Estimates, from a fitted model

Table. ML-estimated elastic constant C11 [GPa].
zirconium mercury fluoride (Zr3HgF13) is 96
Fe-Ni compound Fe0.19Ni0.81 is 246
Pb3MgTa1.7Nb0.3S9 is 59
tungsten silicide (W3Si) is 547
CoCd2 is 137
PRu2Si2 is 346
Co-Mn-Al compound Co54Mn23Al23 is 261
TbOF is 238
Ti0.4Fe0.6 is 244
GeO7SrZr2 is 227
gold phosphide (Au0.62P0.38) is 145
RbCl0.84F0.16 is 37.1
Ni-Pt compound Ni0.93Pt0.07 (space group Fm-3m, cubic) is 265
Cr-Os-Pt compound CrOs3Pt7 is 424
Cs3CO3F is 39.8
NaY0.7Tb0.3O2 is 208
Ti-Ni compound Ti0.46Ni1.54 (space group Pm-3m, cubic) is 288
CLuNi2O2 is 303
HoCo2B2Hf is 303
F1.9Cl0.1 is 8.7
Mg0.069Al1.9Fe2.925Si3Ni0.0689Se0.0121O12 is 298
Cd2Sn is 67
Mn-Ni compound Mn0.8Ni0.2 (space group Fm-3m, cubic) is 143
Cd(ReO4)2 is 48.3